A machine-learned model estimated all of the following values to approximate the stated functional; they are not calculations or measurements. Some random noise has been added.

In estimated DFT-HSE06, the pair binding energy (isolated defects minus complex) for neutral pair from neutral constituents associated with a defect pair of a hydrogen interstitial defect and a substitutional phosphorus impurity at the beryllium site in bromellite (beryllia) is 2.0 eV.
For the dopant segregation energy (positive if the dopant prefers the semiconductor interior to every interface site) for the N-on-Si substitution at the plane of contact between YRh and Si (100) (remark: an idealized interface), the estimated DFT-r2SCAN value is -2.22 eV.
In estimated DFT-r2SCAN, the work of separation associated with Cu (111) in contact with Ta-terminated TaN (0001) (tungsten carbide type) across an interface containing 11.5 atoms/nm² of Mg (remark: not checked against measurements) is 2.3 J/m^2.
For Cu (111) deposited over 0.15 ML of O on β-YF3-structured YF3 (010) (remark: not checked against measurements), the work of separation at the estimated DFT-r2SCAN level of theory is 0.5 J/m^2.
Note on the interface between Ga (010) and Ta-terminated TaN (10-11) (tungsten carbide type) containing Cl at 4.4 atoms per nm² (remark: not checked against measurements): separation energy per unit area (after relaxation, impurity kept on the side that minimizes the energy) with estimated DFT-r2SCAN is 1.0 J/m^2.
With estimated DFT-r2SCAN, the segregation energy (final minus initial energy as the dopant leaves the semiconductor interior for the best interface site) for the Hf_i defect at an interface site in the ZrGe2/Si (100) stack (remark: an idealized interface) is -1.8 eV.
Note on the interface between Ir (111) and B-type pentoxide-structured Ta2O5 (111) containing S at 1/4 monolayer coverage (remark: this method failed a lab check: a work of adhesion's change between two substrates): work of separation (relaxed, with the impurity staying on whichever surface gives the lower energy) with estimated r2SCAN+rVV10 is 0.3 J/m^2.
Within estimated DFT-HSE06, the pairing energy (positive means attraction) for neutral defects for a Zr–Zr defect pair (Zr_Ge–Zr_i) in zinc-blende Si0.5Ge0.5 (an ordered alloy) comes to 1.42 eV.
